Estimates, from a fitted model

# ML-estimated energy of formation [eV/atom]; ML-estimated melting point [K]; ML-estimated total thermal conductivity [W/(m K)]; ML-estimated Debye temperature [K]
Eu2GeO4 (Pnma): -2.9, 1785, 2.9, 334
Ni(AlH4)2: -0.02, 634, 10, 531
TaAs1.8Sb0.2 (C2/m): -0.48, 1855, 7.3, 383
GaH3 (gallium trihydride): 0.17, 233, 6.0, 257
CeGa3 (Pm-3m): -0.59, 1468, 18, 274
Al3Y7: -0.37, 1394, 2.4, 282
Al3Cu7: -0.21, 1164, 100, 401
SbP (antimony monophosphide): -0.04, 916, 9, 253
F5Si3: -2.5, 450, 3.7, 264
Sr3N2 (tristrontium dinitride): -0.70, 1527, 2.4, 292
LuOF (lutetium oxide fluoride): -4.2, 2412, 5.7, 380
CsCoH3: -0.19, 697, 2.3, 200
Be3As2 (beryllium arsenide): -0.28, 1766, 16, 495
BeSeO4: -1.5, 912, 11, 399
Sc2Se3 (scandium sesquiselenide): -1.9, 1813, 2.9, 297
Ba3Y: 0.05, 991, 4.0, 120
TeBr4 (tellurium(IV) bromide): -0.39, 451, 0.54, 113
MoCd6 (Fm-3m): 0.08, 978, 19, 226
Fe0.8742Co0.0558O: -1.5, 1560, 4.3, 464
Sr4FeCl6O26: -1.0, 697, 1.6, 303
Y5Fe2: -0.04, 1148, 1.6, 235
CaFe(GeO3)2: -2.2, 1507, 3.7, 447
TiIr2Ge: -0.68, 1953, 6.3, 265
Sr2YCu3O7: -2.2, 1629, 6.5, 444
Ca9Co6Au4Cl6O21: -1.9, 1310, 2.2, 300
KSeF5: -2.2, 477, 0.9, 202
Hf6MnPd3: -0.49, 1663, 5.8, 211
CdGa2Ni (Cmcm): -0.27, 847, 39, 282
Ga(HO)3: -1.5, 780, 4.0, 524
K2SnO2 (P-1): -1.6, 936, 1.7, 244
MgIr3: -0.22, 1969, 35, 305